Surrogate-model predictions

Task: estimate the ML-predicted HSE06 result for Se on C's site next to interstitial Ni in diamond.
Answer: binding energy (positive if they attract) (Se_C(0) + Ni_i(-1) → Se_C–Ni_i(-1)) 2.08 eV

Task: estimate the ML-estimated HSE06 result for a nearest-neighbor pair of a C atom occupying an O site and a B atom occupying a Sr site in tetragonal SrTiO3.
Answer: binding energy (positive if they attract) (B_Sr(+1) + C_O(+4) → B_Sr–C_O(+5)) 1.91 eV

Task: estimate the estimated HSE06 result for the As_Ge substitutional defect next to one H atom in an interstitial position in zinc-blende SiGe (F-43m) (an ordered alloy).
Answer: complex binding energy, As_Ge(+1) + H_i(-1) → As_Ge–H_i(0) 0.65 eV

Task: estimate the surrogate HSE06 result for the I_N-Ga_i pair in wurtzite GaN.
Answer: binding energy when E_F lies at the valence band's top -1.93 eV

Q: What does surrogate HSE06 give for a nearest-neighbor pair of an extra, interstitial potassium atom and substitutional tungsten on the hafnium sublattice in ferroelectric orthorhombic HfO2?
A: The binding energy of the neutral pair is 1.46 eV.

Q: What does surrogate HSE06 give for the Fe_Ga-C_i pair in monoclinic Ga2O3?
A: The binding energy (positive if they attract) (Fermi level at the conduction band's bottom) is 0.53 eV.

Q: What does estimated r2SCAN give for Se atom at an interstitial site, q = 0 in HfZrO4 (Pc) (ordered ferroelectric)?
A: The migration barrier is 0.91 eV.

Task: estimate the ML-predicted HSE06 result for Hf on Al's site next to Sn on Al's site in wurtzite AlN.
Answer: reaction energy gain for Hf_Al(+1) + Sn_Al(+1) → Hf_Al–Sn_Al(+2) -0.56 eV

Q: What does ML-predicted HSE06 give for Ba on La's site next to Mo on La's site in hexagonal La2O3 (P-3m1)?
A: The binding energy of the complex formed via Ba_La(-1) + Mo_La(+3) → Ba_La–Mo_La(+2) is 0.62 eV.

Task: estimate the ML-predicted HSE06 result for Ga replacing a Si atom paired with a Cl atom at an interstitial site in diamond cubic Si (Fd-3m).
Answer: charge-neutral pair binding energy 1.84 eV

Task: estimate the surrogate HSE06 result for Pd substituting for C with Pt on the C sublattice as its nearest neighbour in 4H-SiC.
Answer: fixed-charge binding energy (q = -1) 1.18 eV

Task: estimate the estimated HSE06 result for C on O's site next to interstitial Na in α-Al2O3 (R-3c).
Answer: binding energy when E_F lies at the valence band's top -1.94 eV

Task: estimate the surrogate HSE06 result for the nearest-neighbour pair of the Cd_Si substitutional defect and the N monovacancy in β-Si3N4.
Answer: binding energy (positive if they attract) (Cd_Si(0) + v_N(+1) → Cd_Si–v_N(+1)) 3.78 eV

Task: estimate the ML-estimated HSE06 result for the Hf-on-In substitution in the first coordination shell of Cl on the O sublattice in bixbyite In2O3.
Answer: binding energy evaluated at the host's own trapped hole's level -0.63 eV

Task: estimate the ML-estimated HSE06 result for Ni at a B site paired with interstitial Cu in hexagonal BN.
Answer: binding energy (attraction positive) for Ni_B(-1) + Cu_i(0) → Ni_B–Cu_i(-1) 3.19 eV

Q: What does ML-estimated HSE06 give for the nearest-neighbour pair of interstitial H and one C atom in place of a host Zn atom in wurtzite ZnO?
A: The association energy for C_Zn(0) + H_i(+1) → C_Zn–H_i(+1) is 1.8 eV.